Output of a DFT surrogate for materials that may not exist (not simulated directly)

Calculations on Fe2CoB (Cmcm) with ML-r2SCAN meta-GGA yield a K/μ of 1.98.
Calculations on ordered La7YMg2Al3.5In0.5 (R-3m) with ML-r2SCAN meta-GGA yield a K/μ of 1.72.
With ML-r2SCAN+rVV10, we obtain for ordered Sr1.5Ca1.5GaSb2As3 (Pm) a K/μ of 1.74.
Calculations on OsCo2Pt6 (Pbcm) with ML-r2SCAN meta-GGA yield a K/μ of 2.61.
Calculations on AlBTe3 (Cc) with ML-r2SCAN+rVV10 yield a K/μ of 1.44.
Calculations on Y4CoNi (P21/m) with ML-r2SCAN meta-GGA yield a K/μ of 2.75.
With ML-r2SCAN meta-GGA, we obtain for La2Cu4AsSi3 (P-4m2) a K/μ of 1.89.
Calculations on ordered Sr0.25Ca0.75SiO3 (Cccm) with ML-r2SCAN meta-GGA yield a K/μ of 2.05.
Calculations on RhSi6Ge2 (P-62m) with ML-r2SCAN meta-GGA yield a K/μ of 2.40.
With ML-r2SCAN meta-GGA, we obtain for ErLaMg6 (Amm2) a K/μ of 2.31.
With ML-r2SCAN meta-GGA, we obtain for CaCu2Co (R-3m) a K/μ of 2.25.
With ML-r2SCAN meta-GGA, we obtain for Th5Co9Si11 (I-4) a K/μ of 1.79.
Calculations on CuCrP2O7 (P-1) with ML-r2SCAN+U yield a K/μ of 1.87.
With ML-r2SCAN meta-GGA, we obtain for Ru4CuAl5 (I4/m) a K/μ of 1.77.
Calculations on YTa10Ga2Re6Ru2 (Pmmm) with ML-r2SCAN meta-GGA yield a K/μ of 2.17.
With ML-r2SCAN+U, we obtain for GdTiO3 (P-1) a K/μ of 2.48.